A fitted model's guesses for possibly hypothetical materials (not simulated directly):

formula, space group, theory, predicted band gap [eV]
W-Ir-Pd compound WIrPd2, "P4/mmm, No. 123", ML-r²SCAN, 0.00
OsPtSi, F-43m, ML-r²SCAN, 0.00
BaMgAsH, "P3m1, No. 156", ML-r²SCAN+rVV10, 2.09
Li2YS4 (lithium yttrium sulfide), "I-42m, No. 121", ML-r²SCAN+rVV10, 0.00